Surrogate-model predictions

Compound  System  Functional  Result
m-HfO2  complex of lithium at an interstitial site and vanadium at an interstitial site  ML-estimated hybrid DFT (HSE06)  complex binding energy (Li_{i}^{•} + vanadium_{i}^{×} ⇌ (Li_{i}-vanadium_{i})^{•}, energy cost of separating the pair) 0.19 eV
4H-SiC  Ga on the Si sublattice directly beside Li at an interstitial site  estimated HSE06  fixed-charge binding energy (q = 0) 0.78 eV
monoclinic ZrO2  F_O-O_i pair  ML-estimated HSE06  binding energy of the pair in charge state +2 -0.15 eV